A fitted model's guesses for possibly hypothetical materials:

When amorphous (Ta2O5)0.449(ZnO)0.261(ZrO2)0.159(WO3)0.13 is calculated with ML-r2SCAN with HSE06's shift (remark: a learned potential made the glass; this method failed a lab check), the predicted Tauc bandgap Eg is 4.5 eV.

We ran ML-r2SCAN with HSE06's shift on amorphous In48Sn31Zn11Ca10 oxide (remark: a learned potential made the glass; this method failed a lab check) and found that its predicted Tauc bandgap Eg is 2.3 eV.

When amorphous Al60Ge23Zr17 oxide is calculated with ML-r2SCAN with HSE06's shift (remark: a learned potential made the glass; this method failed a lab check), the predicted Tauc bandgap Eg is 5.3 eV.

We ran ML-r2SCAN with HSE06's shift on amorphous (SiO2)0.576(Al2O3)0.176(HfO2)0.247 (remark: a learned potential made the glass; this method failed a lab check) and found that its predicted Tauc bandgap Eg is 6.2 eV.

We ran ML-r2SCAN with HSE06's shift on amorphous Ge96Mg4 oxide (remark: a learned potential made the glass; this method failed a lab check) and found that its predicted Tauc bandgap Eg is 4.7 eV.

When amorphous La0.88Sr0.1Si0.02O0.66N0.54 is calculated with ML-r2SCAN with HSE06's shift (remark: a learned potential made the glass; this method failed a lab check), the predicted Tauc bandgap Eg is 2.6 eV.

When amorphous Si0.48W0.29Al0.23O0.98N0.8 is calculated with ML-r2SCAN with HSE06's shift (remark: a learned potential made the glass; this method failed a lab check), the predicted Tauc bandgap Eg is 3.6 eV.

When amorphous (TeO2)0.48(GeO2)0.402(Al2O3)0.117 is calculated with ML-r2SCAN with HSE06's shift (remark: a learned potential made the glass; this method failed a lab check), the predicted Tauc bandgap Eg is 4.0 eV.

We ran ML-r2SCAN with HSE06's shift on amorphous Ge26Si39S35 (at.%) (remark: a learned potential made the glass; this method failed a lab check) and found that its predicted Tauc bandgap Eg is 1.3 eV.

When amorphous (ZrO2)0.559(HfO2)0.324(P2O5)0.117 is calculated with ML-r2SCAN with HSE06's shift (remark: a learned potential made the glass; this method failed a lab check), the predicted Tauc bandgap Eg is 5.3 eV.

We ran ML-r2SCAN with HSE06's shift on amorphous Si0.68Ca0.32O0.95N0.49 (remark: a learned potential made the glass; this method failed a lab check) and found that its predicted Tauc bandgap Eg is 5.3 eV.

We ran ML-r2SCAN with HSE06's shift on amorphous (PbO)0.615(ZrO2)0.236(TiO2)0.123(Bi2O3)0.026 (remark: a learned potential made the glass; this method failed a lab check) and found that its predicted Tauc bandgap Eg is 3.0 eV.

We ran ML-r2SCAN with HSE06's shift on amorphous SnO2–HfO2 (84 mol% SnO2, 16 mol% HfO2) (remark: a learned potential made the glass; this method failed a lab check) and found that its predicted Tauc bandgap Eg is 2.6 eV.

When amorphous (SiO2)0.539(BaO)0.425(Na2O)0.036 is calculated with ML-r2SCAN with HSE06's shift (remark: a learned potential made the glass; this method failed a lab check), the predicted Tauc bandgap Eg is 5.8 eV.

When amorphous (Y2O3)0.56(La2O3)0.164(SiO2)0.276 is calculated with ML-r2SCAN with HSE06's shift (remark: a learned potential made the glass; this method failed a lab check), the predicted Tauc bandgap Eg is 5.5 eV.

We ran ML-r2SCAN with HSE06's shift on amorphous (TiO2)0.433(GeO2)0.398(Nb2O5)0.146(Al2O3)0.023 (remark: a learned potential made the glass; this method failed a lab check) and found that its predicted Tauc bandgap Eg is 4.3 eV.

When amorphous Hf58Lu29Sb13 oxynitride with 67% N is calculated with ML-r2SCAN with HSE06's shift (remark: a learned potential made the glass; this method failed a lab check), the predicted Tauc bandgap Eg is 2.8 eV.

When amorphous Al0.72Si0.18Ca0.1O1.16N0.25 is calculated with ML-r2SCAN with HSE06's shift (remark: a learned potential made the glass; this method failed a lab check), the predicted Tauc bandgap Eg is 5.2 eV.

We ran ML-r2SCAN with HSE06's shift on amorphous Si0.65B0.35O1.61N0.14 (remark: a learned potential made the glass; this method failed a lab check) and found that its predicted Tauc bandgap Eg is 6.6 eV.

When amorphous As12Te69Se19 (at.%) is calculated with ML-r2SCAN with HSE06's shift (remark: a learned potential made the glass; this method failed a lab check), the predicted Tauc bandgap Eg is 0.6 eV.

We ran ML-r2SCAN with HSE06's shift on amorphous N54Si46 oxynitride with 23% N (remark: a learned potential made the glass; this method failed a lab check) and found that its predicted Tauc bandgap Eg is 4.0 eV.

We ran ML-r2SCAN with HSE06's shift on amorphous Ir51Co49 oxide (remark: a learned potential made the glass; this method failed a lab check) and found that its predicted Tauc bandgap Eg is 3.6 eV.

When amorphous (SnO2)0.473(Ga2O3)0.212(WO3)0.315 is calculated with ML-r2SCAN with HSE06's shift (remark: a learned potential made the glass; this method failed a lab check), the predicted Tauc bandgap Eg is 3.8 eV.

We ran ML-r2SCAN with HSE06's shift on amorphous As20Ge9Te55S16 (remark: a learned potential made the glass; this method failed a lab check) and found that its predicted Tauc bandgap Eg is 0.8 eV.